These calculated values have been blurred a little, so none is exact.

Approximate r2SCAN+rVV10 with HSE06 band edges predicts the VBO (film − the substrate) for the cubic ScNiSb (100)/tetragonal SnO (001) heterointerface to be 0.76 eV.
The VBO (film − the substrate) obtained with approximate r2SCAN+rVV10 with HSE06 band edges for I4/mmm Sr2ZnN2(110) on P63mc CdSe(11-20) is 0.1 eV.
The short answer is that the approximate r2SCAN+rVV10 with HSE06 band edges VBO (film − the substrate) for the orthorhombic Sr2Ge (001)/tetragonal AlGaAs2 (001) [zincblende (100)] heterointerface is 0.42 eV.
In approximate r2SCAN+rVV10 with HSE06 band edges, the VBO (film − the substrate) associated with the orthorhombic SrCaSi (100)/cubic BP (110) heterointerface is about 0.7 eV.
In the case of the orthorhombic MoO3 (100)/hexagonal SrCuAs (10-10) heterointerface, the VBO (film − the substrate) from approximate r2SCAN+rVV10 with HSE06 band edges is -2.4 eV.
